Cu₂O₅Si (P2₁); ML-r2SCAN; effective mass of holes: 5.1 m₀
KSrRhCl6 (P-31c); ML-r2SCAN+rVV10; electron band mass: 13.0 m₀
RuN2 (I4/mmm); ML-r2SCAN, quasi-harmonic to first order; r²SCAN orientation-averaged coefficient of linear thermal expansion at 300 K: 7.4 ppm/°C
Ga₄NiY₂ (P-4m2); ML-r2SCAN+rVV10, quasi-harmonic to first order; r²SCAN orientation-averaged coefficient of linear thermal expansion at 300 K: 12.5 ppm/°C
Y18Sc3Bi15Te7 (Aem2), (010) surface; ML-r2SCAN+rVV10; surface energy γ: 0.81 J/m^2
S₃Sb₄Se₃ (Pmc2₁), germanium atom occupying an antimony lattice site, growth conditions giving the lowest defect formation energy; ML-r2SCAN+rVV10 with HSE06 band edges (remark: further charges may be stable); defect formation enthalpy with the Fermi energy at midgap: 0.41 eV
Be₂PdRu (P3m1); ML-r2SCAN; bulk modulus B0: 203 GPa
Li3U3GaGe3N5O6 (P-1); ML-HSE06; clamped-ion dielectric permittivity ε(∞): 5.61
Nb (Im-3m), dilute-limit Mn incorporation; ML-r2SCAN; solution energy referenced to the solute's elemental chemical potential: 0.19 eV
Al₂₀BiGd₁₁O₄₈ (F222); ML-HSE06; predicted band gap: 5.07 eV
Pb₂S₆ScV (P2₁/c), (111) surface; ML-r2SCAN; surface energy γ: 0.32 J/m^2
YPtSn (F-43m), (111) surface; ML-r2SCAN; O adsorption energy (r2SCAN): -1.44 eV